Wherever a method is named below, the value is a machine-learned estimate of what it would give, not a calculation or measurement. Some random noise has been added.

Entry for the Li-As pair (Li_i–As_Ca) in fluorite calcium difluoride: estimated HSE binding energy (neutral defects, energy cost of separating the pair) = 1.24 eV.
If you need the relaxed adhesion energy (work per area to split the interface, minimized over which surface keeps the impurity) for Cu(111) bonded to HfSiO₄(101) (zircon structure) with 5.7e14 atoms/cm² of chromium in between (remark: this method failed a lab check: a work of adhesion's change between two substrates), estimated r2SCAN+rVV10 gives 1.69 J m-2.
The estimated r²SCAN number for the segregation energy (final minus initial energy as the dopant leaves the semiconductor interior for the best interface site) of phosphorus on a host lattice site where V₅Si₃ meets SiGe(110) (remark: an idealized interface) is -1.42 eV.
Entry for an interface holding carbon impurities at 6.3e14 cm⁻² between Be(0001) and YB₂(101̄1) (aluminium diboride structure) (remark: this method has passed no lab check, and failed one on pairs that react): estimated r2SCAN+rVV10 relaxed separation work = about 2.64 J m-2.
The estimated r²SCAN number for the film-substrate work of separation (including relaxation, with the impurity remaining on the surface where it is more stable) of Pt(001) in contact with WO₃(001) (monoclinic tungsten trioxide structure) across an interface containing 8.3 atoms/nm² of nitrogen (remark: not checked against measurements) is 0.19 J m-2.
The table lists the estimated r²SCAN segregation energy (dopant energy at the best interface site minus that inside the semiconductor) for the Al_i defect at the a-Al₂Hf₂O₇/Si(001) interface (remark: an idealized interface; a learned potential made the glass) as about -3.6 eV.
We consider a pair made of Si substituting for F and Te substituting for F in fluorite CaF₂, for which the estimated HSE pair binding energy (neutral defects, positive = bound) is 2.36 eV.
For reference, the estimated r²SCAN interface segregation energy for bismuth occupying one Si site in the interfacial region of HfGe₂/Si(110) (remark: an idealized interface) is -1.57 eV.
Density functional theory with estimated HSE puts the binding energy (positive if they attract) (between neutral defects) for the complex formed by S at a substitutional site and Cd at a substitutional site (S(Ge)–Cd(Ge)) in diamond-cubic germanium at 2.1 eV.
System: interstitial Ag next to interstitial C in theta-Al2O3 (C2/m); functional: estimated HSE; E_b (energy released on pairing) for neutral pair from neutral constituents: 3.6 eV.
